Learned estimates of DFT results for known or invented materials:

When Ca2(CO3)F2 (Pbcn) is calculated with ML-r2SCAN, the vib. free energy (50 K) is 81.1 meV/atom.